# Predictions of a model fitted to DFT for materials that may not exist (not first-principles results)

We ran ML-r2SCAN+rVV10 on amorphous Fe48Y36Si16 oxide (remark: a learned potential made the glass) and found that its formation energy is -2.99 eV per atom. We ran ML-r2SCAN+rVV10 on ordered La6GeSbAs5.5P0.5 [I4/mmm, tetragonal] and found that its shear modulus of elasticity is 40.9 GPa. We ran ML-r2SCAN+rVV10 on Ag2BeSnSe2S2(0 1 0) surface [Pc, monoclinic] and found that its E_vac − E_VBM is 5.94 eV. When LaSi on SiGe(001) is calculated with ML-r2SCAN with HSE06 band edges (remark: this method failed a lab check), the n-type SBH is 0.44 eV. When C5H7N3O3 [P21/c] is calculated with ML-HSE06, the estimated bandgap is 4.44 eV. We ran ML-HSE06 on Mg substituting for Al in Sr2AlGeP [P21/m, monoclinic] (remark: further charges may be stable) and found that its (0/-) acceptor level above the valence band is 0.00 eV. When the β-Ga1.5In0.5O3–β-Ga1.75In0.25O3 heterointerface, strained to β-Al0.75In0.25GaO3 (001) is calculated with an ML model of a dielectric-dependent hybrid with spin–orbit coupling (remark: this method failed a lab check), the barrier height for electrons going from β-In0.5Ga1.5O3 to β-In0.25Ga1.75O3 is 0.17 eV. When La2Zn4In5 [Immm, orthorhombic] is calculated with ML-r2SCAN, the estimated bandgap is 0.00 eV. When ScMoBe4 [P63/mmc, hexagonal] is calculated with ML-r2SCAN, the intraband plasma frequency is 3.83 eV. We ran ML-r2SCAN+rVV10 on Si0.51In0.49O1.75 glass (remark: a learned potential made the glass) and found that its Young's modulus is 83 GPa. When Sb and Rh on each other's sites in Ba8RhPt2Sb [P2/m, monoclinic] (charge: 0) is calculated with ML-r2SCAN, the close anti-site pair energy is 0.72 eV. We ran ML-PBEsol on SmZrP4(0 1 1) surface [P21/c, monoclinic] and found that its vacuum work function is 4.55 eV. When NiAl(110) bonded to MgTiO3(10−14) (ilmenite type) is calculated with ML-r2SCAN+rVV10 with HSE06 band edges, the n-type SBH is 1.00 eV. We ran ML-r2SCAN+rVV10 on TlNpI6 [C2, monoclinic] and found that its effective mass of electrons is 5.3 m_e. When crystalline IrW on an a-HfO2 substrate is calculated with ML-r2SCAN (remark: a learned potential made the glass; this method failed a lab check), the eWF is 4.45 eV. When the Ti2Ga/AlGaSb2(110) metal-semiconductor junction is calculated with ML-r2SCAN with HSE06 band edges (remark: this method failed a lab check), the n-type SBH is 0.36 eV. We ran ML-RPBE on ZrGe8Si3S24(-1 1 1) surface [P1, triclinic] and found that its E_ad of N using RPBE is 1.15 eV. We ran an ML model of a dielectric-dependent hybrid with spin–orbit coupling on PbZr0.5Ti0.5O3/BaSnO3 on Ba0.5Pb0.5SnO3(001) (remark: this method failed a lab check) and found that its barrier height for electrons going from PbZr0.5Ti0.5O3 to BaSnO3 is -1.35 eV. When crystalline Zr3NbC4 on an a-SiO2 substrate is calculated with ML-r2SCAN (remark: a learned potential made the glass; this method failed a lab check), the eWF is 3.95 eV. When amorphous Si74B21Sr5 oxynitride with 17% N is calculated with ML-r2SCAN (remark: a learned potential made the glass), the ε_s is 4.84. We ran ML-PBEsol on HfTaNAs [P-6m2, hexagonal] and found that its formation enthalpy is -1.10 eV per atom. We ran an ML model of the study of a defect (r2SCAN, against HSE06's band edges) on an interstitial H atom in GaN [P63mc, hexagonal] (remark: further charges may be stable) and found that its ΔH_f of the defect at E_F = E_VBM + E_g/2 in its most favorable growth limit is 1.99 eV. When Pr2CdGeO6 [R-3] is calculated with ML-r2SCAN, the mean κ_lat at 300 K with no phonon–isotope scattering (r2SCAN phonon BTE) is 2.01 W/(m K). When Sn8Ge4BiS10 [P212121, orthorhombic] is calculated with ML-r2SCAN+rVV10 (remark: without LO-TO splitting), the ω_max(Γ) is 323 cm^-1.